Estimates for ideal, clean interfaces

crystal & functional & remark & work of separation [J/m²] \\
\hline
B1 KF (100) covered by cubic ScPtSb (110) & ML-r²SCAN+rVV10 & - & 0.58 \\
cubic K2O (111) covered by tetragonal ZrAl3 (101) & ML-r²SCAN+rVV10 & this method failed a lab check: work of separation & 0.48 \\
Pm-3m PrB6(111) on Fm-3m RbBr(100) & ML-r²SCAN+rVV10 & this method failed a lab check: work of separation & 0.36 \\
tetragonal SnO2 (100) covered by rhombohedral SmSI (0001) & ML-r²SCAN+rVV10 & - & 0.18 \\
Fd-3m ScNi2(111) on Fm-3m Xe(111) & ML-r²SCAN+rVV10 & this method failed a lab check: work of separation & 0.3 \\
CrB-type TaB (010) covered by CrB-type NiB (010) & ML-r²SCAN+rVV10 & - & 4.74 \\
cubic LaAlO3 (110) covered by orthorhombic Pd3S (001) & ML-r²SCAN+rVV10 & this method failed a lab check: work of separation & 1.23 \\
tetragonal Co2B (110) covered by CrB-type NiB (010) & ML-r²SCAN+rVV10 & - & 4.29 \\
P3121 GaAsO4(0001) on R-3m YOF(0001) & ML-r²SCAN+rVV10 & - & 0.92 \\
TiAl (101)/ZnGa2O4 (001) stack & ML-r²SCAN+rVV10 & this method failed a lab check: a work of adhesion's change between two substrates & 1.72 \\
orthorhombic CuSe2 (010) covered by NiAs-type RhTe (10-11) & ML-r²SCAN+rVV10 & - & 1.21 \\
monoclinic ZrSe3 (001) covered by hexagonal MoP (10-11) & ML-r²SCAN+rVV10 & this method failed a lab check: work of separation & 1.36 \\
monoclinic Sr2B2O5 (001) covered by half-Heusler DyNiSb (110) & ML-r²SCAN+rVV10 & - & 1.02 \\
I4/mmm MoSi2(110) on I4/mmm TaNi2(110) & ML-r²SCAN+rVV10 & - & 4.79 \\
Fd-3m PrMg2(100) on C2/m TaAs2(10-1) & ML-r²SCAN+rVV10 & - & 2.37 \\
cubic NbO (110) covered by γ-Ni (111) & ML-r²SCAN+rVV10 & - & 2.02 \\